Neural-network predictions (not first-principles results).

Compound & Space group & Functional & Imaginary part of the interband dielectric function at 2 eV \\
\hline
Y$_{2}$ZrCuAg$_{3}$Pt$_{3}$ & Pmma & ML-r2SCAN & 16.7 \\
Pr$_{6}$Zn$_{3}$Pd$_{4}$Rh$_{2}$ & C222 & ML-r2SCAN & 16.4 \\
Mg5Ag4Zn2 & P-1 & ML-r2SCAN & 22.9 \\
ZrTaAg2Bi2P2 & Pm & ML-r2SCAN & 21.2 \\
CeNi$_{9}$Si$_{2}$ & P-3m1 & ML-r2SCAN & 24.8 \\
BaCuCa$_{2}$S$_{4}$ & Cmcm & ML-r2SCAN & 0.509 \\
V$_{4}$Bi$_{3}$Se & P4/mmm & ML-r2SCAN & 19.5 \\
AuAl$_{4}$Po$_{5}$ & I4/mmm & ML-r2SCAN+rVV10 & 11.7 \\
La$_{4}$AuGeO & Cmcm & ML-r2SCAN & 14.8 \\
CaCoSb & P6$_{3}$/mmc & ML-r2SCAN & 13.9 \\
Ca$_{5}$Cu$_{2}$Zr & I4/mcm & ML-r2SCAN & 10.6 \\
BrCaPd$_{10}$ & Pmmm & ML-r2SCAN & 17.6 \\
Ba$_{2}$Cu$_{4}$BiHf$_{3}$ & P-4m2 & ML-r2SCAN & 14.8 \\
Sr6Ti3Zn25Cu3Rh3 & F-43m & ML-r2SCAN & 20.8 \\
VTe & Pmmn & ML-r2SCAN & 9.2 \\
Mg$_{2}$Au$_{4}$SiGe & R-3m & ML-r2SCAN & 28.9 \\
ThPd$_{3}$Ag$_{2}$ & P6/mmm & ML-r2SCAN & 20.7 \\
U$_{2}$Ni & P6/mmm & ML-r2SCAN & 34.8 \\
SrNi2CuZn4 & R-3m & ML-r2SCAN & 12.3 \\
SrMg$_{26}$ZnCu$_{6}$Ag$_{7}$ & R3m & ML-r2SCAN & 14.4 \\
Ti$_{4}$Pt$_{6}$Al$_{23}$ & C2/m & ML-r2SCAN & 24.9 \\
CaZn$_{2}$Si$_{2}$ & I4/mmm & ML-r2SCAN & 20.7 \\
HfAlCo & Cmcm & ML-r2SCAN & 22.6 \\
Mg2Ca2Zn & I4/mmm & ML-r2SCAN & 9.0 \\
Al$_{3}$In$_{8}$BiAs$_{4}$ & P4mm & ML-r2SCAN+rVV10 & 24.3 \\
ordered Ti$_{0.5}$Hf$_{0.5}$B$_{2}$ & P6/mmm & ML-r2SCAN & 22.7 \\
Ca$_{3}$MnAl$_{15}$Ni$_{2}$Pt$_{3}$ & Imm2 & ML-r2SCAN & 19.2 \\
Y$_{2}$Ir$_{5}$TiB$_{2}$ & P4/mbm & ML-r2SCAN & 20.8 \\
SrLaGa$_{6}$Pd$_{4}$ & Immm & ML-r2SCAN & 15.4 \\
InScIr6 & P4/mmm & ML-r2SCAN & 31.3 \\
RuRhGe & F-43m & ML-r2SCAN & 19.5 \\
NbPd$_{4}$Zn$_{3}$ & I4/mmm & ML-r2SCAN & 29.6 \\